For comparison, ReRu3 intermetallic has an ML-estimated elastic constant C33 of 673 GPa.
For comparison, SiAu5 has an ML-estimated melting temperature of 960 kelvin.
For comparison, Cr0.95Fe0.05 intermetallic [Im-3m] has an ML-estimated Debye temperature θ_D of 540 kelvin.
For comparison, Sc11Rh4 intermetallic has an ML-estimated formation enthalpy per atom of -0.68 eV/atom.
For comparison, B0.7O0.3 has an ML-estimated bandgap of 2.20 eV.
For comparison, Li2CuMo2Se8 has an ML-estimated highest zone-centre phonon frequency of 305 cm⁻¹.
For comparison, TeP has an ML-estimated Debye temperature θ_D of 180 kelvin.
For comparison, EuCu3H6C6N6O3 has an ML-estimated static dielectric constant of 4.4.
For comparison, potassium cerium europium oxide (K8CeEuO7) has an ML-estimated melting temperature of 1338 kelvin.
For comparison, gallium arsenide (Ga6As) has an ML-estimated Young's modulus of 64 GPa.
For comparison, NaCd2GaS4 has an ML-estimated bandgap of 2.88 eV.
For comparison, cerium vanadium germanide (CeVGe) [P4/nmm] has an ML-estimated out-of-plane lattice constant of 0.70 nm.
For comparison, Ba4MoN4O has an ML-estimated electron effective mass of 1.92 m_e.
For comparison, Ho2SiHgO6 has an ML-estimated thermal conductivity of 3.62 W/mK.
For comparison, Zn8Cu3Ni intermetallic has an ML-estimated shear modulus μ of 44.0 gigapascals.
For comparison, AgH6C6IO4 has an ML-estimated atomic volume of 12.35 Å³.